# Approximate values from a learned model for possibly hypothetical materials

Task: estimate the ML model of the study of adsorption in HSE06+D4 (starting from r²SCAN+rVV10's structures) result for the (100) surface of Ag2ZnSiTe4 (space group I-4).
Answer: adsorption energy of O by HSE06+D4 -0.13 eV

Q: What does ML-r²SCAN give for the (103) surface of AgMg2Ti4 (space group I4/mmm)?
A: The work function is 3.71 eV.

Task: estimate the ML-r²SCAN+rVV10 with HSE06 band edges result for Pnma GdScO3(110) on Fm-3m HfO2(111) (remark: 4f levels left out).
Answer: valence offset (film less substrate) 0.01 eV

Q: What does ML-r²SCAN give for MnNb6Sn (space group Pm-3) (remark: without LO-TO splitting)?
A: The top optical phonon is 270 cm-1.

Task: estimate the ML-r²SCAN result for AlLuN2 (space group P-42m).
Answer: mean linear thermal expansion at 300 K 3.8 ppm/K

Q: What does ML-r²SCAN with HSE06 band edges give for a C substitutional on N in GaN3Sr3 (space group P6_3/m) (growth conditions giving the lowest defect formation energy) (remark: further charges may be stable)?
A: The formation energy with Fermi level in mid gap is 2.51 eV.

Task: estimate the ML-r²SCAN result for the Fe3P8Pt (0 0 1) surface (space group P2/m).
Answer: work function 5.15 eV

Q: What does ML-r²SCAN+U and HSE06 give for Lu2Mn2O11PtV (space group C2/c)?
A: The electronic permittivity is 6.05.

Task: estimate the ML-r²SCAN+rVV10 with HSE06 band edges result for Ba2ZrS4(001) (I4/mmm) with a ScPd3(100) (Pm-3m) overlayer (remark: this method failed a lab check).
Answer: electron barrier -0.74 eV

Task: estimate the ML-r²SCAN result for Bi solute in Rh at 650 K.
Answer: free energy of segregation to grain boundaries -0.93 eV

Task: estimate the ML-r²SCAN with HSE06 band edges result for CuZn on O-terminated diamond(001) (remark: this method failed a lab check).
Answer: electron barrier 3.56 eV

Q: What does ML-r²SCAN+rVV10 give for amorphous Hf56La27Zr17 oxide (remark: a learned potential made the glass)?
A: The Young's modulus is 122 GPa.